Values estimated by a neural network for possibly hypothetical materials.

## orthorhombic UPd3Cs2S6 (space group Fmmm, #69)
ML-r2SCAN+rVV10 and PBEsol+U results
ionic dielectric constant: 4.6